Predictions of a model fitted to DFT for real and hypothetical materials (not first-principles results).

With ML-r2SCAN+rVV10, we obtain for amorphous Te59Zr41 oxynitride with 41% N (remark: a learned potential made the glass) a density of 5.4 g/cm³.
With ML-r2SCAN+rVV10, we obtain for amorphous ZrSiYOx (Zr:Si:Y = 72:22:6) (remark: a learned potential made the glass) a density of 4.8 g/cm³.
With ML-r2SCAN+rVV10, we obtain for amorphous Hf-Zr-O-N (cation ratio Hf:Zr = 50:50, N/(N+O) = 0.24) (remark: a learned potential made the glass) a density of 7.7 g/cm³.
Calculations on amorphous Al–Sb–P–Se (19 at.% Al, 13 at.% Sb, 47 at.% P and 21 at.% Se) with ML-r2SCAN+rVV10 (remark: a learned potential made the glass) yield a density of 3.7 g/cm³.
Calculations on amorphous Si77Fe23 oxide with ML-r2SCAN+rVV10 (remark: a learned potential made the glass) yield a density of 2.6 g/cm³.
Calculations on amorphous ZnGeSnInOx (Zn:Ge:Sn:In = 48:37:11:4) with ML-r2SCAN+rVV10 (remark: a learned potential made the glass) yield a density of 5.3 g/cm³.
Calculations on amorphous HfTaScOx (Hf:Ta:Sc = 56:38:6) with ML-r2SCAN+rVV10 (remark: a learned potential made the glass) yield a density of 8.6 g/cm³.
Calculations on amorphous Ge–Si–Te (6 at.% Ge, 10 at.% Si and 84 at.% Te) with ML-r2SCAN+rVV10 (remark: a learned potential made the glass) yield a density of 5.3 g/cm³.
Calculations on amorphous Na38Nb32Ca30 oxynitride with 50% N with ML-r2SCAN+rVV10 (remark: a learned potential made the glass) yield a density of 3.6 g/cm³.
Calculations on amorphous Ca35N39Al26 with ML-r²SCAN (remark: a learned potential made the glass) yield a density of 2.7 g/cm³.
Calculations on amorphous Fe53Ta29Si12Ba6 oxide with ML-r2SCAN+rVV10 (remark: a learned potential made the glass) yield a density of 5.8 g/cm³.
With ML-r2SCAN+rVV10, we obtain for amorphous SnAlOx (Sn:Al = 59:41) (remark: a learned potential made the glass) a density of 5.5 g/cm³.
Calculations on amorphous SiBCaNbOx (Si:B:Ca:Nb = 52:23:19:6) with ML-r2SCAN+rVV10 (remark: a learned potential made the glass) yield a density of 2.6 g/cm³.
With ML-r2SCAN+rVV10, we obtain for amorphous Y-Nb-O-N (cation ratio Y:Nb = 83:17, N/(N+O) = 0.11) (remark: a learned potential made the glass) a density of 5.2 g/cm³.
With ML-r2SCAN+rVV10, we obtain for amorphous Ge–Si–Sb–Se (29 at.% Ge, 14 at.% Si, 15 at.% Sb and 42 at.% Se) (remark: a learned potential made the glass) a density of 4.5 g/cm³.
With ML-r2SCAN+rVV10, we obtain for amorphous Ge-O-N (N/(N+O) = 0.3) (remark: a learned potential made the glass) a density of 4.3 g/cm³.
Calculations on amorphous AlSrSiOx (Al:Sr:Si = 36:35:29) with ML-r2SCAN+rVV10 (remark: a learned potential made the glass) yield a density of 3.4 g/cm³.
With ML-r2SCAN+rVV10, we obtain for amorphous TeZnOx (Te:Zn = 56:44) (remark: a learned potential made the glass) a density of 5.5 g/cm³.
Calculations on amorphous Si59Ni23Te18 oxide with ML-r2SCAN+rVV10 (remark: a learned potential made the glass) yield a density of 3.3 g/cm³.
Calculations on amorphous As–Te–Se (23 at.% As, 46 at.% Te and 31 at.% Se) with ML-r2SCAN+rVV10 (remark: a learned potential made the glass) yield a density of 5.1 g/cm³.
Calculations on amorphous TaTiGeSiOx (Ta:Ti:Ge:Si = 31:28:22:19) with ML-r2SCAN+rVV10 (remark: a learned potential made the glass) yield a density of 4.8 g/cm³.
With ML-r2SCAN+rVV10, we obtain for amorphous SiLaOx (Si:La = 69:31) (remark: a learned potential made the glass) a density of 3.8 g/cm³.
With ML-r2SCAN+rVV10, we obtain for amorphous Zr-Hf-Ba-O-N (cation ratio Zr:Hf:Ba = 52:29:19, N/(N+O) = 0.5) (remark: a learned potential made the glass) a density of 6.6 g/cm³.
With ML-r2SCAN+rVV10, we obtain for amorphous Sb43In27As30 (remark: a learned potential made the glass) a density of 6.2 g/cm³.
Calculations on amorphous Ga27S73 with ML-r2SCAN+rVV10 (remark: a learned potential made the glass) yield a density of 2.8 g/cm³.
With ML-r2SCAN+rVV10, we obtain for amorphous Ge–Sb–Te–S (18 at.% Ge, 11 at.% Sb, 32 at.% Te and 39 at.% S) (remark: a learned potential made the glass) a density of 4.3 g/cm³.
Calculations on amorphous Al45Y33Si22 oxide with ML-r2SCAN+rVV10 (remark: a learned potential made the glass) yield a density of 3.7 g/cm³.
Calculations on amorphous Ta72Co22Bi6 oxide with ML-r2SCAN+rVV10 (remark: a learned potential made the glass) yield a density of 7.4 g/cm³.
With ML-r²SCAN, we obtain for amorphous Co–Nb–Hf–Si (53 at.% Co, 19 at.% Nb, 4 at.% Hf and 24 at.% Si) (remark: a learned potential made the glass) a density of 8.3 g/cm³.
Calculations on amorphous Hf91La9 oxynitride with 20% N with ML-r2SCAN+rVV10 (remark: a learned potential made the glass) yield a density of 9.4 g/cm³.
Calculations on amorphous Ge–Te–Se (22 at.% Ge, 36 at.% Te and 42 at.% Se) with ML-r2SCAN+rVV10 (remark: a learned potential made the glass) yield a density of 4.8 g/cm³.
Calculations on amorphous Fe81Si12P7 with ML-r²SCAN (remark: a learned potential made the glass) yield a density of 7.1 g/cm³.